Machine-learning estimates, not calculations

ML-r2SCAN+rVV10 predicts that NiGe(101) [Pnma]/PbI₂(0001) [P6₃mc] [4H polytype] (remark: this method failed a lab check: work of separation) has a work of separation per unit area of 0.64 J/m2.

ML-r2SCAN+rVV10 predicts that Sr₂Nb₂O₇(010) [Cmc2₁]/Si₃N₄(10-10) [P31c] has a work of separation per unit area of 2.09 J/m2.